| compound | functional | remark | energy of formation ΔEf [eV atom⁻¹] |
|---|---|---|---|
| Te–W–Nb–O glass (23.1 at.% Te, 4.7 at.% W, 3.4 at.% Nb and 68.8 at.% O) | ML-r2SCAN+rVV10 | a learned potential made the glass | -1.49 |